Surrogate-model predictions

Within estimated HSE, Cd on Al's site next to a vacancy of O in rhombohedral LaAlO3 (R-3c) (remark: shallow levels aren't counted) is found to have a transition level above valence band (+1/0) of 3.6 eV.
Within ML-estimated HSE, Si on P's site next to Zn on In's site in zinc-blende InP (F-43m) (remark: shallow levels aren't counted) is found to have a transition level above valence band (-1/-2) of 0.52 eV.